Rough figures, taken from calculations and perturbed at random.

Within the approximate r2SCAN (Ansatz, relaxing) approximation, the GB segregation energy E_seg per defect for the Ru (11-23) grain boundary (structure 2) with S at interstitial site 1 takes the value about -2.66 eV.
Note that the approximate r2SCAN GB segregation energy E_seg per defect for Mo Σ3(110) twist GB with C_i at site 2 is -1.04 eV.
With exchange and correlation described by approximate r2SCAN (Ansatz, on a learned potential's structure, mesh ang: 32), the GB segregation energy E_seg per defect for the Cu Σ3(111) grain boundary with S substituted at the loose site (2× supercell) is -0.26 eV.
With exchange and correlation described by approximate r2SCAN (Ansatz, on a learned potential's structure, mesh ang: 32), the GB segregation energy E_seg per defect for the O-decorated (11-21) grain boundary of Ru (interstitial site no. 1) is -1.1 eV.
Note on the S-doped Ru (11-23) grain boundary (dopant at interstitial position 2, large-volume Ru site vacant): GB segregation energy E_seg per defect with approximate LDA (VASP, on a learned potential's structure) is about -2.77 eV.
When the C-decorated Σ17(530) boundary in Mo (interstitial position 2) is treated with approximate r2SCAN (VASP, on a learned potential's structure, cutoff ev: 450, mesh ang: 32, semicore: True), the GB segregation energy E_seg per defect is -1.89 eV.
Our approximate r2SCAN (VASP, on a learned potential's structure, coarse mesh) estimate of the GB segregation energy E_seg per defect for a Σ11(113) grain boundary in Rh with Si for its tight atom, in a 2-fold cell is -0.01 eV.
Next is the C-decorated (11-24) grain boundary of Ru (interstitial site no. 2), where approximate r2SCAN (Ansatz, on a learned potential's structure, coarse mesh) puts the GB segregation energy E_seg per defect at -1.26 eV.
Using approximate r2SCAN, we find that the GB segregation energy E_seg per defect for a Σ3 (110) twist grain boundary in Cu with O substituted at the loose site and S at the tight site is about -0.9 eV.
For a Σ3(111) grain boundary in Cu with O for its tight atom, in a 7-fold cell, we find the approximate r2SCAN (Ansatz, on a learned potential's structure, mesh ang: 32) GB segregation energy E_seg per defect to be 0.04 eV.
Method: approximate r2SCAN (Ansatz, on a learned potential's structure, mesh ang: 45); property: GB segregation energy E_seg per defect; structure: a Σ19(116) grain boundary in W with B in hole 2; value: -3.67 eV.
The GB segregation energy E_seg per defect obtained with approximate LDA (VASP, on a learned potential's structure) for the P-doped Ir Σ11(113) grain boundary (substitution at the loose site) is about -1.34 eV.
